ML-r2SCAN with HSE06's shift predicts that amorphous La–Zr–P–Ta–O (10.9 at.% La, 9.2 at.% Zr, 7.6 at.% P, 5.3 at.% Ta and 67 at.% O) (remark: a learned potential made the glass; this method failed a lab check) has an estimated Tauc gap energy E<sub>T</sub> of 5.32 eV.
ML-r2SCAN with HSE06's shift gives amorphous Al81Hf13Ta6 oxide (remark: a learned potential made the glass; this method failed a lab check) an estimated Tauc gap energy E<sub>T</sub> of 5.42 eV.
ML-r2SCAN with HSE06's shift predicts that amorphous Bi–Sn–Ti–O (16.2 at.% Bi, 14.4 at.% Sn, 5.4 at.% Ti and 64 at.% O) (remark: a learned potential made the glass; this method failed a lab check) has an estimated Tauc gap energy E<sub>T</sub> of 3.41 eV.
ML-r2SCAN with HSE06's shift predicts that amorphous Si72Ta28 oxide (remark: a learned potential made the glass; this method failed a lab check) has an estimated Tauc gap energy E<sub>T</sub> of 5.38 eV.
ML-r2SCAN with HSE06's shift predicts that amorphous Zn–W–Si–Sn–O (11.7 at.% Zn, 8.3 at.% W, 7.6 at.% Si, 6.9 at.% Sn and 65.5 at.% O) (remark: a learned potential made the glass; this method failed a lab check) has an estimated Tauc gap energy E<sub>T</sub> of 4.10 eV.
ML-r2SCAN with HSE06's shift predicts that amorphous MgTe (atomic ratio Mg:Te = 26:74) (remark: a learned potential made the glass; this method failed a lab check) has an estimated Tauc gap energy E<sub>T</sub> of 1.12 eV.
ML-r2SCAN with HSE06's shift gives amorphous YSiTe (atomic ratio Y:Si:Te = 10:77:13) (remark: a learned potential made the glass; this method failed a lab check) an estimated Tauc gap energy E<sub>T</sub> of 1.23 eV.
ML-r2SCAN with HSE06's shift predicts that amorphous Ti–Hf–Zr–O–N (19.8 at.% Ti, 15 at.% Hf, 2.6 at.% Zr, 38.2 at.% O and 24.4 at.% N) (remark: a learned potential made the glass; this method failed a lab check) has an estimated Tauc gap energy E<sub>T</sub> of 3.11 eV.
ML-r2SCAN with HSE06's shift gives amorphous Ge–Sr–O–N (30.6 at.% Ge, 12.5 at.% Sr, 23.3 at.% O and 33.6 at.% N) (remark: a learned potential made the glass; this method failed a lab check) an estimated Tauc gap energy E<sub>T</sub> of 3.28 eV.
ML-r2SCAN with HSE06's shift gives amorphous Zr–La–O–N (27.9 at.% Zr, 7.9 at.% La, 57.1 at.% O and 7.1 at.% N) (remark: a learned potential made the glass; this method failed a lab check) an estimated Tauc gap energy E<sub>T</sub> of 3.93 eV.
ML-r2SCAN with HSE06's shift gives amorphous Si–Ca–Y–O (20.2 at.% Si, 10.7 at.% Ca, 7.2 at.% Y and 61.9 at.% O) (remark: a learned potential made the glass; this method failed a lab check) an estimated Tauc gap energy E<sub>T</sub> of 6.40 eV.
ML-r2SCAN with HSE06's shift predicts that amorphous B78S22 oxide (remark: a learned potential made the glass; this method failed a lab check) has an estimated Tauc gap energy E<sub>T</sub> of 7.33 eV.
ML-r2SCAN with HSE06's shift gives amorphous GaGeTe (atomic ratio Ga:Ge:Te = 9:5:86) (remark: a learned potential made the glass; this method failed a lab check) an estimated Tauc gap energy E<sub>T</sub> of 0.58 eV.
ML-r2SCAN with HSE06's shift predicts that amorphous Y–Si–Al–Ba–O (19.6 at.% Y, 11.5 at.% Si, 3.8 at.% Al, 3.5 at.% Ba and 61.6 at.% O) (remark: a learned potential made the glass; this method failed a lab check) has an estimated Tauc gap energy E<sub>T</sub> of 5.91 eV.
ML-r2SCAN with HSE06's shift predicts that amorphous Ni50Al36La14 oxynitride with 28% N (remark: a learned potential made the glass; this method failed a lab check) has an estimated Tauc gap energy E<sub>T</sub> of 3.55 eV.
ML-r2SCAN with HSE06's shift predicts that amorphous Li–Si–Pb–O (19.7 at.% Li, 18.3 at.% Si, 7.8 at.% Pb and 54.2 at.% O) (remark: a learned potential made the glass; this method failed a lab check) has an estimated Tauc gap energy E<sub>T</sub> of 4.47 eV.
ML-r2SCAN with HSE06's shift gives amorphous Si–Ca–B–O–N (24.9 at.% Si, 11.5 at.% Ca, 3.2 at.% B, 49.6 at.% O and 10.9 at.% N) (remark: a learned potential made the glass; this method failed a lab check) an estimated Tauc gap energy E<sub>T</sub> of 5.76 eV.
ML-r2SCAN with HSE06's shift gives amorphous SeS (atomic ratio Se:S = 69:31) (remark: a learned potential made the glass; this method failed a lab check) an estimated Tauc gap energy E<sub>T</sub> of 1.69 eV.
ML-r2SCAN with HSE06's shift gives amorphous As10In4S59F27 (remark: a learned potential made the glass; this method failed a lab check) an estimated Tauc gap energy E<sub>T</sub> of 2.74 eV.
ML-r2SCAN with HSE06's shift predicts that amorphous Hf60Nb27Si13 oxide (remark: a learned potential made the glass; this method failed a lab check) has an estimated Tauc gap energy E<sub>T</sub> of 4.43 eV.
ML-r2SCAN with HSE06's shift gives amorphous Hf57La22Nb21 oxide (remark: a learned potential made the glass; this method failed a lab check) an estimated Tauc gap energy E<sub>T</sub> of 4.55 eV.
ML-r2SCAN with HSE06's shift gives amorphous La–B–Ti–O (28.7 at.% La, 7.5 at.% B, 3.1 at.% Ti and 60.6 at.% O) (remark: a learned potential made the glass; this method failed a lab check) an estimated Tauc gap energy E<sub>T</sub> of 4.82 eV.
ML-r2SCAN with HSE06's shift predicts that amorphous Sn–In–W–O (15.6 at.% Sn, 15.2 at.% In, 3.8 at.% W and 65.4 at.% O) (remark: a learned potential made the glass; this method failed a lab check) has an estimated Tauc gap energy E<sub>T</sub> of 2.86 eV.
ML-r2SCAN with HSE06's shift gives amorphous Te–Lu–O (22.7 at.% Te, 12.8 at.% Lu and 64.5 at.% O) (remark: a learned potential made the glass; this method failed a lab check) an estimated Tauc gap energy E<sub>T</sub> of 3.79 eV.
ML-r2SCAN with HSE06's shift predicts that amorphous Si–La–Hf–Sr–O (13.4 at.% Si, 10.4 at.% La, 7.1 at.% Hf, 6.3 at.% Sr and 62.8 at.% O) (remark: a learned potential made the glass; this method failed a lab check) has an estimated Tauc gap energy E<sub>T</sub> of 5.97 eV.
ML-r2SCAN with HSE06's shift predicts that amorphous SiTeSe (atomic ratio Si:Te:Se = 3:3:94) (remark: a learned potential made the glass; this method failed a lab check) has an estimated Tauc gap energy E<sub>T</sub> of 1.40 eV.
ML-r2SCAN with HSE06's shift gives amorphous Sb36Ag4S60 (remark: a learned potential made the glass; this method failed a lab check) an estimated Tauc gap energy E<sub>T</sub> of 1.81 eV.
ML-r2SCAN with HSE06's shift predicts that amorphous AgGaTe (atomic ratio Ag:Ga:Te = 40:13:47) (remark: a learned potential made the glass; this method failed a lab check) has an estimated Tauc gap energy E<sub>T</sub> of 0.76 eV.
ML-r2SCAN with HSE06's shift gives amorphous BiSbTe (atomic ratio Bi:Sb:Te = 17:50:33) (remark: a learned potential made the glass; this method failed a lab check) an estimated Tauc gap energy E<sub>T</sub> of 0.40 eV.
ML-r2SCAN with HSE06's shift predicts that amorphous Hf–Sr–O (24.8 at.% Hf, 12.8 at.% Sr and 62.4 at.% O) (remark: a learned potential made the glass; this method failed a lab check) has an estimated Tauc gap energy E<sub>T</sub> of 5.49 eV.
ML-r2SCAN with HSE06's shift predicts that amorphous Y61Zr23Hf11Au5 oxide (remark: a learned potential made the glass; this method failed a lab check) has an estimated Tauc gap energy E<sub>T</sub> of 4.69 eV.
ML-r2SCAN with HSE06's shift gives amorphous Sn₄₁Te₃₁Se₁₃S₁₅ (at.%) (remark: a learned potential made the glass; this method failed a lab check) an estimated Tauc gap energy E<sub>T</sub> of 0.65 eV.